Surrogate-model predictions for possibly hypothetical materials

Q: What does ML-r2SCAN with HSE06 band edges give for PtZn on GaSb(001) (remark: this method failed a lab check)?
A: The barrier height ΦBn is 0.31 eV.

Task: estimate the ML-r2SCAN result for amorphous SiO2/HfO2 with an oxide layer of Sc, at 3.6×10¹⁴ cations/cm² (remark: a learned potential made the glass; this method failed a lab check; the HfO2 is largely crystalline).
Answer: threshold voltage shift -0.118 V

Task: estimate the ML-r2SCAN+rVV10 result for ZnAsGaSnP4 in I-4, No. 82 (temperature: 300).
Answer: direction-averaged phonon thermal conductivity of the isotopically pure crystal at 300 K from the Boltzmann transport equation with r2SCAN 24.7 W m⁻¹ K⁻¹

Q: What does ML-r2SCAN with HSE06 band edges give for Ni on Zr's site in Pb5Zr4TiO15 in Cm (in the growth that favours it most) (remark: further charges may be stable)?
A: The ΔHf (EF = E_VBM + Eg/2) is 0.09 eV.

Q: What does ML-r2SCAN+rVV10 give for C11H14Pd2I3NRu2 in P-1?
A: The shear modulus G is 6.8 GPa.

Q: What does ML-r2SCAN+rVV10 give for amorphous Zr48Nb30Al22 oxide (remark: a learned potential made the glass)?
A: The formation energy relative to the pure elements is -3.30 eV atom⁻¹.

Task: estimate the ML-r2SCAN result for a dilute Co solute in Au in Fm-3m.
Answer: enthalpy of solution from the pure element 0.64 eV

Q: What does ML-r2SCAN+rVV10 give for amorphous 73.6ZrO2-14.9La2O3-11.5HfO2 (mol%) (remark: a learned potential made the glass)?
A: The ρ is 6.09 g/cm^3.

Q: What does ML-r2SCAN give for Ba3LaAlTiO8 in Pc (temperature: 300)?
A: The direction-averaged phonon thermal conductivity of the isotopically pure crystal at 300 K from the Boltzmann transport equation with r2SCAN is 1.15 W m⁻¹ K⁻¹.

Q: What does ML-r2SCAN give for the ZrMo2/ZnS(110) interface?
A: The interfacial energy is 0.11 J m⁻².

Q: What does ML-r2SCAN with HSE06 band edges give for the MoNi4/Si(100) interface, with segregated Sb (remark: this method failed a lab check)?
A: The barrier height ΦBn is 0.46 eV.

Q: What does ML-r2SCAN give for AgPK2Se4 in P1, No. 1?
A: The effective mass (holes) is 1.32 m0.

Task: estimate the ML-r2SCAN+rVV10 result for ZnIn2Se4(100) on a rhombohedral MoS2(0001) substrate, coincidence cell 2 (remark: this method failed a lab check).
Answer: work of separation 0.15 J m⁻²

Task: estimate the ML-HSE06 result for H20S2N16O in P1, No. 1.
Answer: estimated VBM–CBM gap 5.45 eV

Q: What does ML-r2SCAN give for amorphous Al58Li28Si14 oxide (remark: a learned potential made the glass)?
A: The static relative permittivity is 7.45.

Q: What does ML-HSE06 give for Na3AsSe4 in I-42m, No. 121?
A: The estimated VBM–CBM gap is 2.06 eV.

Task: estimate the ML-r2SCAN result for a neutral N vacancy in Ga5C3N in P63/mmc (N-rich).
Answer: defect formation energy 2.45 eV

Task: estimate the ML-r2SCAN and r2SCAN+rVV10 result for FrCu3SeS in C2/c, No. 15.
Answer: high-frequency dielectric constant ε∞ 6.01

Task: estimate the ML-r2SCAN+rVV10 result for amorphous Zn58In31Ga11 oxide (remark: a learned potential made the glass).
Answer: ρ 6.02 g/cm^3

Task: estimate the ML-r2SCAN result for a neutral Si vacancy in Ni15BeSi24 in P3m1 (Si-rich).
Answer: defect formation energy 0.77 eV

Task: estimate the ML-r2SCAN+rVV10 result for the (010) surface of Na6Ca3Lu6Fe2S18 in P2/c.
Answer: surface energy γ 0.61 J m⁻²

Task: estimate the ML-r2SCAN+rVV10 result for Im-3m Ta(110) on Pnnm AgP2(010), fit 2 (remark: this method failed a lab check).
Answer: work of separation 3.58 J m⁻²

Q: What does ML-r2SCAN give for a Re3Nb gate electrode on a-ZrO2 (remark: a learned potential made the glass; this method failed a lab check)?
A: The effective workfunction Φ_eff is 4.07 eV.

Q: What does ML-r2SCAN+rVV10 with HSE06 band edges give for OsSb2(101) with a CaNb2O4(010) overlayer?
A: The valence band offset ΔEv (positive if lower in the substrate) is 0.26 eV.

Task: estimate the ML-r2SCAN result for BaMn5 in P6/mmm, No. 191.
Answer: resistivity ρ at 300 K 82 micro-ohm cm

Task: estimate the ML-r2SCAN with HSE06's shift result for a-SiO0.301N1.133 (remark: a learned potential made the glass; this method failed a lab check).
Answer: estimated Tauc band gap 4.76 eV

Q: What does ML-r2SCAN+rVV10 give for C18H14FNO3 in P21?
A: The effective mass (holes) is 11.0 m0.

Task: estimate the ML-r2SCAN with HSE06 band edges result for Ti on Ge's site in TiGe3O8 in Immm (in the growth that favours it most) (remark: further charges may be stable).
Answer: ΔHf (EF = E_VBM + Eg/2) 0.15 eV

Q: What does ML-r2SCAN+rVV10 give for CdF2(111) on a Cr3C(010) substrate (remark: this method failed a lab check)?
A: The work of separation is 2.44 J m⁻².

Task: estimate the ML-r2SCAN+rVV10 result for Mg2AsBr in I-42d, No. 122.
Answer: formation enthalpy -0.98 eV atom⁻¹

Q: What does ML-r2SCAN give for HfW4C5(10-12) in P63/mmc, No. 194?
A: The vacuum work function is 4.69 eV.

Q: What does ML-r2SCAN on a learned potential's paths give for Ru migration by the vacancy mechanism in RuAs4 in C2/m (path: the easiest)?
A: The migration energy is 3.33 eV.